Estimates, from a fitted model

Columns: ML-estimated volume per atom [Å³]; ML-estimated formation enthalpy [eV per atom]; ML-estimated melting temperature [K]; ML-estimated bulk modulus K [GPa]
Rb2KFeCl6 (Fm-3m): 29 -1.83 804 19.3
C9H7ClN2Se2: 12.4 0.10 532 10.7
Rb2Mo3Te2O14: 15.5 -1.82 954 38.9
Ag2H2Sb2O7: 12.0 -1.15 942 83
MnCdC4S4O4: 19.1 -0.76 729 23.1
Ce3Mn2Ge8C6: 15.5 -0.27 1456 107
Mn2Nb2O6.65F0.35: 11.6 -2.66 1644 163
CaSi(PO4)2: 11.1 -2.94 1319 93
BaSn7P10: 24 -0.29 1029 48.0
Zr14H10Br4FeS9: 15.8 -1.36 1522 86
GdNi1.9Co0.1Ge2: 16.1 -0.67 1620 116